A fitted model's guesses for real and hypothetical materials (not simulated directly)

At the ML-hybrid DFT (HSE06) level, (H₃O)Cl·2H₂O in Cc shows a predicted E_gap of 6.9 eV.
According to ML-hybrid DFT (HSE06), Cr₂O₆Pt in Pnnm has a predicted E_gap of 0.7 eV.
At the ML-hybrid DFT (HSE06) level, Al₄MgO₈Zn in R3̄m shows a predicted E_gap of 6.1 eV.
According to ML-GW (G₀W₀@r²SCAN), Ag₂B₆Mn₉O₂₅W₂ in Cm has a predicted E_gap of 2.7 eV.
At the ML-hybrid DFT (HSE06) level, Ca₂IN₂ in P4̄2₁c shows a predicted E_gap of 0.9 eV.
According to ML-HSEsol, RbAg15Al16Te8S24 in P1 has a predicted E_gap of 2.6 eV.
At the ML-GW (G₀W₀@HSE06) level, Ga₇H₄MnO₂₀Rb₈ in P1 shows a predicted E_gap of 3.8 eV.
According to ML-hybrid DFT (HSE06), LaO₆RhWZn in P1 has a predicted E_gap of 1.9 eV.
At the ML-hybrid DFT (HSE06) level, AlLi₃N₂ in I4̄2d shows a predicted E_gap of 4.3 eV.
According to ML-hybrid DFT (HSE06), O₆TiY₂Zn in R3 has a predicted E_gap of 5.1 eV.
According to ML-hybrid DFT (HSE06), CaF₁₂Ta₂ in P1 has a predicted E_gap of 8.3 eV.
At the ML-hybrid DFT (HSE06) level, ZnNiF4 in Cmmm shows a predicted E_gap of 5.8 eV.
According to ML-HSEsol, AlCd₂₃Mg₈PS₃₁ in Cm has a predicted E_gap of 2.2 eV.
At the ML-hybrid DFT (HSE06) level, Ba2Ca3C3P2 in Cc shows a predicted E_gap of 1.7 eV.
According to ML-hybrid DFT (HSE06), NiPrSb in P6₃/mmc (remark: 4f levels left out) has a predicted E_gap of 0.0 eV.
According to ML-hybrid DFT (HSE06), Ba₆Hf₅O₅S₁₅Sr₄ in Pnma has a predicted E_gap of 2.6 eV.